Predictions of a model fitted to DFT for materials that may not exist.

With ML-r2SCAN+rVV10, we obtain for Ba4AsTe2S (P2/m) a L* of 50.1.